amorphous Co0.47Fe0.44Zr0.09 | ML-r²SCAN (remark: a learned potential made the glass) | ΔEf: 0.03 eV per atom
amorphous Zn73Al15Zr12 oxide | ML-r2SCAN+rVV10 (remark: a learned potential made the glass) | ΔEf: -2.16 eV per atom
amorphous Si56La41Al3 oxynitride with 31% N | ML-r2SCAN+rVV10 (remark: a learned potential made the glass) | ΔEf: -2.73 eV per atom
amorphous Sn0.66W0.2Mg0.14O2.06 | ML-r2SCAN+rVV10 (remark: a learned potential made the glass) | ΔEf: -1.98 eV per atom
amorphous W68B25Zr7 | ML-r²SCAN (remark: a learned potential made the glass) | ΔEf: 0.12 eV per atom
amorphous silicon niobium oxynitride (Nb/(Si+Nb) = 0.16, N/(N+O) = 0.32) | ML-r2SCAN+rVV10 (remark: a learned potential made the glass) | ΔEf: -2.24 eV per atom
amorphous Al0.79Hf0.14Sr0.07O1.53 | ML-r2SCAN+rVV10 (remark: a learned potential made the glass) | ΔEf: -3.32 eV per atom
amorphous Ta0.73Ge0.27O2.37 | ML-r2SCAN+rVV10 (remark: a learned potential made the glass) | ΔEf: -2.71 eV per atom